| Crystal | Space group | Case | Method | Remark | Result |
|---|---|---|---|---|---|
| BaO2Ra | Pnma, #62 | - | ML-r2SCAN meta-GGA | - | bulk modulus B0 58 GPa |
| Cd4MgTe5 | I-4, #82 | - | ML-HSE06 hybrid DFT | - | estimated energy gap 1.9 eV |
| CdIn4S4Se4Zn | P-4, #81 | - | ML-r2SCAN+rVV10 | - | bulk modulus B0 37 GPa |
| NbIr3/6H-SiC(0001) interface | - | - | ML-r2SCAN with HSE06 band edges | this method failed a lab check | ΦBn 1.7 eV |
| OsTe2 | Pnnm | Zn on Te's site | ML-DD-RSH-CAM | further charges may be stable | trap level Et − Ev (+1/0) 0.3 eV |
| indium | Fm-3m, #225 | Ni in dilute solid solution | ML-r2SCAN meta-GGA | - | heat of solution ΔH_sol from the pure element 0.9 eV |
| NiP4S12Zn | C2/c, #15 | - | ML-r2SCAN+U and HSE06 | - | εs 7 |
| Mg3N4SrTi | I41/a, #88 | point defect O_N | ML-HSE06 hybrid DFT | further charges may be stable | trap level Et − Ev (+1/0) 2.9 eV |